Estimates for ideal, clean interfaces

| Crystal | Method | Remark | Work per unit area to separate the interface into two free surfaces [J m⁻²] |
|---|---|---|---|
| orthorhombic Pt$_2$Ge$_3$ (100) on a monoclinic MoTe$_2$ (001) substrate | ML-estimated r2SCAN+rVV10 | - | 1.56 |
| bcc Cs (100) on a 3R-CuCrO$_2$ (01-12) substrate | ML-estimated r2SCAN+rVV10 | this method failed a lab check: work of separation | 0.78 |